Estimates from a network trained on simulations:

[ML-r²SCAN] GdRh₂As₂ [I4/mmm]: daylight transmittance of a 10 nm film = 28.6 %
[ML-r²SCAN] Ca₂RhGa [P2₁/m]: daylight transmittance of a 10 nm film = 33.8 %
[ML-r²SCAN] VO₃ [P6₃22]: daylight transmittance of a 10 nm film = 61.0 %
[ML-r²SCAN] Mg₃Au₃Ga₈ [Immm]: daylight transmittance of a 10 nm film = 11.1 %
[ML-r²SCAN] Zr₂SeIr [P4/mmm]: daylight transmittance of a 10 nm film = 28.6 %
[ML-r²SCAN] VCo₅Ga₄ [P4/mmm]: daylight transmittance of a 10 nm film = 23.0 %
[ML-r²SCAN] SnPtCuSi2 [Cmm2]: daylight transmittance of a 10 nm film = 21.9 %
[ML-r²SCAN] La₂GaAl₃ [Pmm2]: daylight transmittance of a 10 nm film = 28.6 %